Learned estimates of DFT results for possibly hypothetical materials (not calculations).

| Formula | Space group | Theory | Remark | Predicted band gap [eV] |
|---|---|---|---|---|
| rhombohedral SmZnAsN | R-3m | ML-HSE06 | 4f levels left out | 0.00 |